YSc4BeCd (Cmmm), (010) surface / ML-DFT-r2SCAN / work function 3.20 eV
Mg2Cr3As2O2 (I4/mmm), (118) surface / ML-DFT-r2SCAN / work function 3.93 eV
monoclinic Bi2YCs3S6 (C2/m, monoclinic) / ML-r2SCAN+rVV10 / CBM effective mass 0.49 m₀
Sr13Al6Ge8O (C2/m), (001) surface / ML-DFT-r2SCAN / work function 2.79 eV
Ti6Nb2Au5 (P-4), (101) surface / ML-DFT-r2SCAN / specific surface energy 1.89 J m-2
orthorhombic PtF4 (110)/tetragonal BaSrTi2O6 (100) [perovskite (110)] junction / ML-r2SCAN+rVV10 with HSE06 band edges / Ev(PtF4) - Ev(BaSrTi2O6) -0.56 eV
monoclinic TiO4Se (C2/c, monoclinic) / ML-DFT-r2SCAN / estimated band gap 2.77 eV
(-121)-oriented triclinic CrSc7Ac8O24 surface (P-1, triclinic) / ML-DFT-r2SCAN / specific surface energy 1.30 J m-2
AgC3O3N3H3Br (R3m) / ML-r2SCAN and r2SCAN+rVV10 / static dielectric constant κ 5.41
Ca2In on BAs(001) / ML-DFT-r2SCAN / interfacial energy -0.76 J m-2
(110)-oriented tetragonal Ba2GeC2 surface (P4_2/mbc, tetragonal) / ML-DFT-r2SCAN / specific surface energy 0.45 J m-2
BeCu on BAs(001) / ML-DFT-r2SCAN / interfacial energy 1.39 J m-2
cubic HfSc3 (Pm-3m, cubic) / ML-r2SCAN+rVV10 / bare plasma frequency ωpl 3.01 eV
tetragonal Hf3Si2 (110) deposited on rhombohedral CaPtF6 (11-20) / ML-r2SCAN+rVV10 with HSE06 band edges (remark: this method failed a lab check) / Schottky barrier height for electrons 1.13 eV
ScNbO4 (P2/c), interstitial O, in the growth that favours it most / ML-r2SCAN with HSE06 band edges (remark: further charges may be stable) / formation energy with the Fermi level at midgap 2.48 eV
(20-1)-oriented monoclinic Sm2C3N6 surface (C2/m, monoclinic), from the bulk band edges / ML-DFT-HSE06 (remark: 4f levels left out) / valence band maximum below the vacuum level 6.40 eV
orthorhombic YLaN2 (Pnma, orthorhombic), Y_N / ML-DFT-HSE06 (remark: further charges may be stable) / (0/1-) charge transition level above the VBM 1.53 eV
amorphous Co84Si9B7 (at.%) / ML-DFT-r2SCAN (remark: a learned potential made the glass; the modulus is about 15% above a fully relaxed glass's) / E 163 GPa
hexagonal Hf (P6_3/mmc, hexagonal), dilute W impurity / ML-DFT-r2SCAN / heat of solution ΔH_sol from the pure element 1.38 eV
2L-Nb2Pd3S5 / ML-r2SCAN+rVV10 (remark: this method failed a lab check) / W_sep 0.395 J m-2
orthorhombic InY3S6 (Cmc2_1, orthorhombic), P_S / an ML model of the study of a defect (r2SCAN, against HSE06's band edges) (remark: further charges may be stable) / defect formation energy for a midgap Fermi level, minimized over the allowed atomic chemical potentials 1.59 eV
Ba2CaHf7Zr4O25 (P-1) / an ML model of an optimally tuned hybrid with spin-orbit coupling / estimated band gap 6.49 eV
amorphous (La2O3)0.418(BaO)0.34(GeO2)0.241 / ML-r2SCAN with HSE06's shift (remark: a learned potential made the glass; this method failed a lab check) / estimated Tauc gap energy ET 4.79 eV
NaV3O8 (P21/c) / ML-r2SCAN, quasi-harmonic to first order / mean linear thermal expansion coefficient at 300 K from r2SCAN 14.8 ppm/K